Crystal & Symmetry & Method & Average sound speed v_avg [km s⁻¹] \\
\hline
VThS₃ & Pnma & ML-r²SCAN & 3.03 \\
Nb₂S & P4/nmm & ML-r²SCAN+rVV10 & 3.19 \\
C3H3Br2Cu2N3 & P-1 & ML-r²SCAN+rVV10 & 1.80 \\
LaPt₄Sn₁₂ & Im3̄ & ML-r²SCAN & 1.62 \\
AlCo₂Se₄ & Fd3̄m & ML-r²SCAN & 2.93 \\
BaPd4As6 & C2/c & ML-r²SCAN & 2.61 \\
CaZnGa₂Al & I4̄m2 & ML-r²SCAN & 3.60 \\
NbCuRuWAu₂ & Pn3̄m & ML-r²SCAN & 2.47 \\